Estimated by a model fitted to DFT

According to estimated HSE06, a single N interstitial in the first coordination shell of Si occupying one In site in zinc-blende InP has a binding energy for Si_In(+1) + N_i(0) → Si_In–N_i(+1) of 0.51 eV. At the ML-predicted hybrid DFT (HSE06) level, the complex formed by a Sn atom occupying a Hf lattice site and a vanadium interstitial defect in hafnon (HfSiO4) shows a pairing energy (neutral pair from neutral constituents, positive if bound) of 1.51 eV. At the ML-predicted HSE06 level, substitutional Zn on the Ga site directly beside one Be atom in an interstitial position in β-Ga2O3 shows a binding energy associated with Zn_Ga(0) + Be_i(+2) → Zn_Ga–Be_i(+2) of 0.47 eV. At the ML-HSE06 level, one Li atom in place of a host Ga atom immediately neighbouring a single Zr atom replacing In in crystalline InGaZnO4, with Ga and Zn ordered in rows shows a binding energy (positive if they attract) (Fermi level at mid-gap) of 0.81 eV. At the surrogate HSE06 level, a Cr interstitial next to an extra, interstitial H atom in 4H-SiC (remark: shallow levels aren't counted) shows a transition level above valence band (0/-1) of 3.13 eV. According to ML-HSE06, the Mn_i defect and the In-on-Si substitution on neighbouring sites in diamond cubic Si (remark: shallow levels aren't counted) has a +1/0 level, VBM-referenced of 0.84 eV. At the ML-predicted HSE06 level, a missing Ca atom paired with a C interstitial in CaF2 (space group Fm-3m) (remark: shallow levels aren't counted) shows a +3/+2 level below the conduction band minimum of 8.48 eV. At the estimated HSE06 level, the Cr_i-F_i complex in zinc-blende BN shows a binding energy (positive if they attract) (Cr_i(+2) + F_i(-1) → Cr_i–F_i(+1)) of 2.52 eV. At the estimated HSE06 level, B on C's site next to F on C's site in cubic diamond (C) (remark: shallow levels aren't counted) shows a transition level for 0/-1 relative to the VBM of 3.7 eV. At the surrogate HSE06 level, the Si_O-Fe_i complex in α-Al2O3 shows a binding energy for Si_O(0) + Fe_i(+1) → Si_O–Fe_i(+1) of 2.07 eV. At the ML-predicted HSE06 level, the Cl_N-Ni_i complex in wurtzite GaN (remark: shallow levels aren't counted) shows a CBM-referenced depth of ε(+3/+2) of 2.58 eV. At the estimated HSE06 level, the +2 state of Se on interstitial sites in Hf0.5Zr0.5O2 in hafnia's polar orthorhombic form, with Hf and Zr in alternate (001) planes shows a migration barrier of 1.51 eV. According to ML-predicted r2SCAN, migration of interstitial Ta in Sc2O3 (space group Ia-3) (bixbyite, charge +2) has a rate-limiting migration barrier of 2.44 eV. At the ML-HSE06 level, Re on W's site next to Sn on W's site in 2H-WSe2 (space group P63/mmc) shows a neutral-state association energy of 1.14 eV. At the estimated HSE06 level, fluorine replacing an arsenic atom beside a Cd_B substitution in cubic BAs shows an energy released by the reaction Cd_B(-1) + F_As(0) → Cd_B–F_As(-1) of 2.02 eV. At the ML-estimated HSE06 level, a nearest-neighbor pair of nickel substituting for zirconium and a nickel atom occupying a zirconium site in ZrSiO4 (space group I41/amd) shows a binding energy (positive if they attract) (Ni_Zr(0) + Ni_Zr(0) → Ni_Zr–Ni_Zr(0)) of 0.7 eV. According to ML-estimated HSE06, a nearest-neighbor pair of La in place of one Mg atom and Be in place of one Mg atom in rock-salt MgO has a binding energy (positive if they attract) (between neutral defects) of 1.11 eV. According to ML-HSE06, a Cu_In substitution paired with Ga in place of one In atom in bixbyite In2O3 (space group Ia-3) has a binding energy (positive if they attract) (Cu_In(0) + Ga_In(0) → Cu_In–Ga_In(0)) of 0.11 eV. At the ML-r²SCAN level, vanadium diffusing interstitially in wurtzite AlN (space group P63mc, hexagonal) (singly positive) shows a migration barrier of 2.41 eV. At the ML-predicted HSE06 level, Pt in interstitial configuration in charge state +2 in BeO (space group P63mc) (wurtzite) shows an energy barrier for diffusion (excluding formation) of 1.53 eV. At the surrogate HSE06 level, a nearest-neighbor pair of a Na_i interstitial and substitutional Ta on the Hf sublattice in monoclinic HfO2 shows a charge-neutral pair binding energy of 0.89 eV. According to ML-estimated HSE06, Sb at a La site next to a Zr atom occupying a La site in hexagonal La2O3 (space group P-3m1) has a pair binding energy at total charge -1 of 0.57 eV. According to ML-HSE06, the Ca_Mo-V_S pair in 2H-MoS2 has a complex binding energy with E_F at the conduction band's bottom of -0.01 eV. According to ML-r2SCAN, Ti-site Be with an adjacent Ti vacancy in rock-salt TiC has a migration barrier of 4.52 eV.